formula & theory & interfacial separation [Å] \\
\hline
Mo(110) on Ta3N5(011) (pseudobrookite structure) & ML-r2SCAN+rVV10 & 1.07 \\